Machine-learning estimates, not calculations

Compound & Symmetry & System & Theory & Remark & Result \\
\hline
α-Al2O3 & - & Cu interstitial adjacent to one Be atom in an interstitial position & estimated HSE06 & shallow levels aren't counted & energy of the +3/+1 transition above the valence band top 5.21 eV \\
low quartz (SiO2) & - & oxygen atom at an interstitial site beside iodine at an oxygen site & estimated HSE06 & - & binding energy of the 0 complex 2.92 eV \\
diamond cubic Si & Fd-3m & substitutional Bi on the Si sublattice paired with Pd replacing a Si atom & estimated HSE06 & - & binding energy (positive if they attract) (Bi_Si(0) + Pd_Si(-1) → Bi_Si–Pd_Si(-1)) 0.79 eV \\
wurtzite AlN & - & P-on-N substitution and Sc at a site normally held by Al on neighbouring sites & ML-predicted HSE06 & - & binding energy for P_N(+3) + Sc_Al(0) + h⁺ → P_N–Sc_Al(+4) 0.71 eV \\
monoclinic HfO2 & - & substitutional Nb on the Hf sublattice next to a Li atom at an interstitial site & surrogate HSE06 & - & binding energy (positive if they attract) (between neutral defects) 1.45 eV \\
β-Ga2O3 & - & vacancy-assisted Mo on Ga sites (with V_Ga) with charge -2 & ML-predicted HSE06 & - & long-range migration barrier 2.51 eV \\
germanium & - & C on the Ge sublattice directly beside an interstitial Cu atom & surrogate HSE06 & - & binding energy, neutral complex from neutral partners 0.03 eV \\
zinc-blende GaAs & - & Ni in place of one Ga atom next to a Se atom occupying an As site & estimated HSE06 & - & Fermi-level-dependent binding energy at the valence band's top 0.29 eV \\